# Surrogate-model predictions for real and hypothetical materials (not first-principles results)

We ran ML-HSE06 + spin-orbit coupling on the ZnSe/Zn0.875Cd0.125S0.0625Se0.9375 interface, coherently strained to (110)-oriented InP (remark: this method failed a lab check) and found that its conduction band offset (second layer relative to the first layer) is -0.06 eV. We ran ML-HSE06 + spin-orbit coupling on the GaSb/GaAs0.0625Sb0.9375 interface, coherently strained to (001)-oriented InP (remark: this method failed a lab check) and found that its conduction band offset (second layer relative to the first layer) is -0.05 eV. We ran ML-HSE06 + spin-orbit coupling on the In0.5Ga0.5As/In0.125Al0.875As interface, coherently strained to (110)-oriented GaAs (remark: this method failed a lab check) and found that its conduction band offset (second layer relative to the first layer) is 0.39 eV. We ran ML-HSE06 + spin-orbit coupling on the Si0.125Ge0.875/Hg0.3125Mg0.6875S0.9375Te0.0625 interface, coherently strained to (001)-oriented Si0.75Ge0.25 (remark: this method failed a lab check) and found that its conduction band offset (second layer relative to the first layer) is -0.40 eV. When Zn0.1875Cd0.8125Se/In0.875Ga0.125As on GaAs(001) is calculated with ML-HSE06 + spin-orbit coupling (remark: this method failed a lab check), the conduction band offset (second layer relative to the first layer) is -0.11 eV. We ran ML-HSE06 + spin-orbit coupling on the AlAs0.75Sb0.25/Zn0.125Mg0.875S interface, coherently strained to (001)-oriented Ge (remark: this method failed a lab check) and found that its conduction band offset (second layer relative to the first layer) is 0.17 eV. We ran ML-HSE06 + spin-orbit coupling on the In0.5Ga0.5As0.75Sb0.25/Al0.625Ga0.375As0.4375Sb0.5625 interface, coherently strained to (001)-oriented GaAs (remark: this method failed a lab check) and found that its conduction band offset (second layer relative to the first layer) is 0.47 eV. We ran ML-HSE06 + spin-orbit coupling on the Hg0.375Zn0.375Cd0.25S0.125Se0.5625Te0.3125/GaAs0.375Sb0.625 interface, coherently strained to (001)-oriented GaP (remark: this method failed a lab check) and found that its conduction band offset (second layer relative to the first layer) is 0.61 eV. When the In0.5Ga0.5P/In0.5Al0.25Ga0.25P interface, coherently strained to (001)-oriented InP is calculated with ML-HSE06 + spin-orbit coupling (remark: this method failed a lab check), the conduction band offset (second layer relative to the first layer) is 0.20 eV. We ran ML-HSE06 + spin-orbit coupling on the In0.625Ga0.375As0.625Sb0.375/GaP0.125Sb0.875 interface, coherently strained to (001)-oriented In0.3125Ga0.6875Sb (remark: this method failed a lab check) and found that its conduction band offset (second layer relative to the first layer) is 0.49 eV. When the In0.625Ga0.375As0.8125P0.1875/InAs0.1875P0.8125 interface, coherently strained to (001)-oriented AlP is calculated with ML-HSE06 + spin-orbit coupling (remark: this method failed a lab check), the conduction band offset (second layer relative to the first layer) is 0.02 eV. When the Zn0.3125Cd0.6875Se/InAs0.375P0.625 interface, coherently strained to (110)-oriented InP is calculated with ML-HSE06 + spin-orbit coupling (remark: this method failed a lab check), the conduction band offset (second layer relative to the first layer) is 0.02 eV. We ran ML-HSE06 + spin-orbit coupling on In0.3125Al0.6875Sb/In0.8125Al0.1875As0.9375Sb0.0625 on GaSb(001) (remark: this method failed a lab check) and found that its conduction band offset (second layer relative to the first layer) is -1.17 eV. We ran ML-HSE06 + spin-orbit coupling on the Si0.4375Ge0.5625/GaAs interface, coherently strained to (110)-oriented GaAs (remark: this method failed a lab check) and found that its conduction band offset (second layer relative to the first layer) is 0.10 eV. We ran ML-HSE06 + spin-orbit coupling on the GaN/In0.3125Al0.5625Ga0.125N interface, coherently strained to (0001)-oriented AlN (remark: this method failed a lab check) and found that its conduction band offset (second layer relative to the first layer) is -0.43 eV. We ran ML-HSE06 + spin-orbit coupling on the In0.3125Ga0.6875As0.375P0.625/In0.5625Al0.4375As0.75P0.25 interface, coherently strained to (001)-oriented AlAs (remark: this method failed a lab check) and found that its conduction band offset (second layer relative to the first layer) is 0.08 eV.